| crystal | space group | case | theory | result |
|---|---|---|---|---|
| CuAsS₃ | P4₂/mnm | for T = 300 K | ML-r²SCAN | isotopically pure lattice thermal conductivity 2.34 W/(m K) |
| Cs12Si3Sn9Pb2S32 | P1 | - | ML-r²SCAN+rVV10 | estimated band gap 2.58 eV |